{"formula": "Fm-3m Cu(111) on Fd-3m Ge(111)", "xc": "ML-r2SCAN+rVV10", "remark": "this method failed a lab check", "work of separation [J/m2]": 2.4}